Estimates only: a machine-learned model predicted what each named method would give, and no value below is a calculation or measurement. Some random noise has been added.

For the work of separation of Bi(0001) on MoN-ended MoN(11-20) (δ-MoN structure) with Cl at 0.57 monolayer coverage between them (remark: this method has passed no lab check, and failed one on pairs that react), ML-predicted r2SCAN+rVV10 yields 0.5 J/m2.
The value we adopt for the ML-predicted r2SCAN minimum segregation energy (interface minus semiconductor interior, at the most favourable site) of an interstitial H atom at the interface of La (fcc) on Si(111) (remark: an idealized interface) is -2.1 eV.
System: the nearest-neighbour configuration of S on the O sublattice and interstitial S in α-Al2O3; functional: ML-predicted HSE06; binding energy (separated minus paired, all defects neutral): 0.1 eV.
The value we adopt for the ML-predicted r2SCAN+rVV10 interfacial work of separation of the interface between In(101) and Hf-ended orthorhombic perovskite-type SrHfO3(101) containing 1.07 ML of Cl (remark: this method failed a lab check: a work of adhesion's change between two substrates) is 0.8 J/m².
Next is Bi at a site normally held by Ge placed at the amorphous HfO2-on-Ge(001) interface (remark: an idealized interface; a learned potential made the glass), where ML-predicted r2SCAN puts the interface segregation energy (referenced to the dopant inside the semiconductor, negative if the best interface site attracts it) at -0.32 eV.
The ML-predicted HSE06 functional places the pair dissociation energy (energy needed to split the neutral pair into isolated neutral defects) for O on the Si sublattice paired with the As-on-Si substitution at nearest-neighbour distance in SiGe, ordered as zinc blende (the real alloy is random) at 0.6 eV.
The ML-predicted HSE06 data give the vacancy-dopant cluster binding energy (amount by which the neutral cluster lies below all its isolated neutral parts) for a single Sb3V defect in silicon as 4.3 eV.
Turning to one As atom in place of a host Si atom sitting between the RhSi film and the SiGe(001) surface (remark: an idealized interface), the ML-predicted r2SCAN interface segregation energy (lowest-energy interface site minus semiconductor bulk site) amounts to -0.98 eV.
